These calculated values have been blurred a little, so none is exact

{"formula": "HfZrO4", "sg": "Pc", "case": "Al on Zr's site next to La on Hf's site, an ordered alloy", "xc": "approximate HSE06 hybrid DFT", "remark": "the host may rearrange around Al_Zr–La_Hf(0)", "pairing energy (Al(Zr)[0] + La(Hf)[0] → (Al(Zr)–La(Hf))[0], positive if bound) [eV]": 1.27}
{"formula": "β-Ga2O3", "sg": "C2/m", "case": "Be on Ga's site next to a vacancy of O", "xc": "approximate HSE06 hybrid DFT", "pairing energy (neutral pair from neutral constituents, positive if bound) [eV]": 1.76}
{"formula": "4H-SiC", "sg": "P6₃mc", "case": "Al-P pair (Al(Si)–P(Si))", "xc": "approximate HSE06 hybrid DFT", "pairing energy (neutral pair from neutral constituents, positive if bound) [eV]": 3.36}
{"formula": "monoclinic HfO2", "sg": "P21/c", "case": "Mg on Hf's site next to Zr on Hf's site", "xc": "approximate HSE06 hybrid DFT", "remark": "the host may rearrange around Mg_Hf–Zr_Hf(+1); a lower state of Mg_Hf–Zr_Hf(+1) may be missing; the host may rearrange around Mg_Hf(+1)", "pairing energy (Mg(Hf)[+] + Zr(Hf)[0] → (Mg(Hf)–Zr(Hf))[+], positive if bound) [eV]": 0.25}